ML estimates (not first-principles results)

With ML-r2SCAN meta-GGA, we obtain for NbNiRh (space group P-6) a resistivity at 300 K of 44.4 μΩ cm. Calculations on LaAlSn2Pd4Pt4 (space group P3m1) with ML-r2SCAN meta-GGA yield a resistivity at 300 K of 19.4 μΩ cm. Calculations on UCo₃Si₂ (space group P6/mmm) with ML-r2SCAN meta-GGA yield a resistivity at 300 K of 17.6 μΩ cm. With ML-r2SCAN meta-GGA, we obtain for DyPd₂Si₂ (space group I4/mmm) a resistivity at 300 K of 14.4 μΩ cm. Calculations on Si₈Ge₃Bi₂₈Te₂₆ (space group R-3m) with ML-r2SCAN meta-GGA yield a resistivity at 300 K of 99 μΩ cm. With ML-PBEsol+SOC, we obtain for Zr₂Rh (space group I4/mmm) a resistivity at 300 K of 21.0 μΩ cm. Calculations on Ti2AsTe (space group R-3m) with ML-r2SCAN meta-GGA yield a resistivity at 300 K of 53 μΩ cm. With ML-r2SCAN meta-GGA, we obtain for Ca₆PtTe₂ (space group P-62m) a resistivity at 300 K of 86 μΩ cm. With ML-r2SCAN meta-GGA, we obtain for SrAl2Si2 (space group Cmcm) a resistivity at 300 K of 54 μΩ cm. With ML-r2SCAN meta-GGA, we obtain for CsRh3O6 (space group P-4) a resistivity at 300 K of 87 μΩ cm. With ML-DFT (PBEsol), we obtain for RhPd₆Te (space group I4/mmm) a resistivity at 300 K of 25.0 μΩ cm. With ML-r2SCAN meta-GGA, we obtain for KFe4O8 (space group P-3) a resistivity at 300 K of 104 μΩ cm. Calculations on ordered Rh₄Al₀.₅Ga₀.₅Si (space group Pbam) with ML-DFT (PBEsol) yield a resistivity at 300 K of 59 μΩ cm. With ML-r2SCAN meta-GGA, we obtain for ScNbWC₃ (space group Cmmm) a resistivity at 300 K of 61 μΩ cm. Calculations on Y5Zn3In2Rh7 (space group Fm-3m) with ML-r2SCAN meta-GGA yield a resistivity at 300 K of 50 μΩ cm. With ML-DFT (PBEsol), we obtain for CaMg2Au4 (space group R3m) a resistivity at 300 K of 13.5 μΩ cm.